Output of a DFT surrogate for possibly hypothetical materials

ML-HSE06 + SOC run on Al0.3125Ga0.6875Sb/AlAs0.75P0.25 interface (substrate: InP(001)) (remark: this method failed a lab check) finished: hole barrier from the first layer into the second = 1.2 eV
ML-r²SCAN run on NbPdAl2 in P4/mmm finished: bulk modulus = 161 GPa
ML-r²SCAN run on KZr2N3 in R3m, (0001) surface finished: surface energy = 0.8 J/m²
ML-r²SCAN run on Ti3TaC4 in Cmmm finished: bulk modulus = 285 GPa
ML-HSE06 run on GaFeF8 in P-1, (010) surface, from the bulk band edges finished: ionization potential = 11.5 eV
ML-r²SCAN+rVV10 run on a-Ta–Mg–O (20.7 at.% Ta, 13.8 at.% Mg and 65.5 at.% O) (remark: a learned potential made the glass) finished: formation energy = -3.0 eV/atom
an ML model of a dielectric-dependent hybrid + SOC run on AgNbO3/LaAlO3 interface (substrate: KTa0.75Sb0.25O3(001)) (remark: this method failed a lab check) finished: hole barrier from the first layer into the second = 0.7 eV
ML-r²SCAN run on YCo26Ni in P-3 finished: estimated band gap = 0.0 eV
ML-r²SCAN with hybrid band edges run on 1L-MoSe2 covered by amorphous Lu0.8Ga0.2O1.5 (remark: a learned potential made the glass; this method failed a lab check) finished: electron barrier = 2.3 eV
ML-r²SCAN run on Tb2(CN2)3 in C2/m finished: shear modulus = 44 GPa
ML-r²SCAN+U run on C6H6OS4 in I422 finished: electronic permittivity = 3.2
ML-r²SCAN+rVV10 run on double-layer NiTeO3(H2O) (remark: this method failed a lab check) finished: work of separation = 0.46 J/m²
ML-r²SCAN run on Mn2AlGe2 in P4/nmm finished: plasma frequency = 3.2 eV
ML-r²SCAN run on BaAs2 in P2_1/c finished: mean electron mass = 0.5 electron masses
ML-r²SCAN run on SrY2Te4 in Fddd, (121) surface plane finished: surface energy = 0.4 J/m²
ML-r²SCAN run on HfReAu in P-62m, Hf–Re antisite pair, charge: 0 finished: energy to exchange two nearby atoms = 1.9 eV
ML-r²SCAN+rVV10 with HSE06 band edges run on MnIr(101)/SrS(100) contact (remark: this method failed a lab check) finished: electron barrier = 0.8 eV
ML-r²SCAN run on AlGa3SbAsP2 in Cmcm finished: bulk modulus = 73 GPa
ML-r²SCAN+rVV10 run on interface between Ir(111) and CoO-ended PtCoO2(01−11) (remark: this method failed a lab check) finished: work of separation = 2.6 J/m²
an ML model of a dielectric-dependent hybrid + SOC run on β-Ga2O3/β-In0.5Ga1.5O3 interface (substrate: β-Al0.5Ga1.5O3(001)) (remark: this method failed a lab check) finished: hole barrier from the first layer into the second = -0.2 eV
ML-r²SCAN run on CuNbO4 in Pbcm (remark: without LO-TO splitting) finished: top optical phonon = 859 cm⁻¹
ML-HSE06 run on a-GeAsSe (atomic ratio Ge:As:Se = 22:6:72) (remark: a learned potential made the glass) finished: estimated gap without tail states = 2.4 eV
ML-r²SCAN with hybrid band edges run on GaN covered by amorphous Ba0.6Tb0.4O1.2 (remark: a learned potential made the glass; this method failed a lab check; 4f levels left out) finished: electron barrier = 1.1 eV
ML-r²SCAN+rVV10 with HSE06 band edges run on Bi2Te2S in R-3m, Sn substituting for Bi, in the growth regime where the defect forms most readily (remark: further charges may be stable) finished: formation energy with Fermi level in mid gap = 0.3 eV
ML-r²SCAN run on Y7Al3Ni3AgPt3 in P-1 finished: plasma frequency = 2.7 eV
ML-r²SCAN+rVV10 run on Ag(111)/1L-ZrNCl finished: unrelaxed work of separation = 0.4 J/m²
ML-r²SCAN+rVV10 with HSE06 band edges run on Ni(001) on LaScO3(010) (orthorhombic perovskite structure) finished: electron barrier = 3.1 eV
ML-r²SCAN+rVV10 run on a-GeSbTeS (atomic ratio Ge:Sb:Te:S = 23:7:58:12) (remark: a learned potential made the glass) finished: formation energy = 0.0 eV/atom
ML-r²SCAN with HSE06's shift run on a-Si–Zr–O (20.7 at.% Si, 12.7 at.% Zr and 66.7 at.% O) (remark: a learned potential made the glass; this method failed a lab check) finished: estimated Tauc gap = 5.8 eV
ML-r²SCAN run on lead arsenite (PbAs2O4) in P2_1/c, (001) surface plane finished: surface energy = 0.1 J/m²
ML-HSE06 run on SrC4S4 in I4_1/amd finished: electronic permittivity = 3.7
ML-HSE06 run on La3YO6 in Ia-3 finished: electronic permittivity = 3.7